Values estimated by a neural network for known or invented materials.

TiF₂In₆ (P3̄1m, trigonal) by ML-DFT (r2SCAN) → max. plasma freq. 5.01 eV
Ti₃V₃Pd₂C₂ (C2/m, monoclinic) by ML-DFT (r2SCAN) → max. plasma freq. 2.93 eV
Mg₂Ag₁₂Co₅ (R3̄m, rhombohedral) by ML-DFT (r2SCAN) → max. plasma freq. 5.38 eV
Ba₂MnHg₂As₂O₂ (I4/mmm, tetragonal) by ML-DFT (r2SCAN) → max. plasma freq. 1.70 eV
Zr₂SiN (P6₃/mmc, hexagonal) by ML-DFT (r2SCAN) → max. plasma freq. 5.71 eV
NiPd₃Rh₄ (P4/mmm, tetragonal) by ML-DFT (r2SCAN) → max. plasma freq. 6.62 eV
Sc₆Pd₅Ag (Cmmm, orthorhombic) by ML-DFT (r2SCAN) → max. plasma freq. 5.81 eV
Ca6AuGa2 (Immm) by ML-DFT (r2SCAN) → max. plasma freq. 2.35 eV
Ca3Pd3Sn (C2/m) by ML-DFT (r2SCAN) → max. plasma freq. 3.87 eV
ZnCu (Cmcm, orthorhombic) by ML-DFT (r2SCAN) → max. plasma freq. 9.55 eV
Y₂CuSiIrOs₈ (P2₁/m, monoclinic) by ML-DFT (r2SCAN) → max. plasma freq. 3.41 eV
HfTi5C6 (C2/m) by ML-DFT (r2SCAN) → max. plasma freq. 3.80 eV